1. RbMoBr(PBr4)Cl in P4/nmm: ML-r²SCAN+U and HSE06 highest polar longitudinal frequency 462 cm-1
2. AlCa₂S₅Sb in Pnma, No. 62: ML-r²SCAN and r²SCAN+rVV10 highest polar longitudinal frequency 511 cm-1
3. Al₂GeO₆Sr in P1, No. 1: ML-r²SCAN highest polar longitudinal frequency 932 cm-1
4. O₄SbZr in Cm, No. 8: ML-r²SCAN highest polar longitudinal frequency 821 cm-1
5. PtSe4O3 in P-1: ML-r²SCAN highest polar longitudinal frequency 715 cm-1
6. cesium molybdate in C2/m, No. 12: ML-r²SCAN highest polar longitudinal frequency 901 cm-1
7. K2W2O7 in P-1: ML-r²SCAN highest polar longitudinal frequency 975 cm-1
8. K3BaCa6Sb5 in Cmmm: ML-r²SCAN and r²SCAN+rVV10 highest polar longitudinal frequency 215 cm-1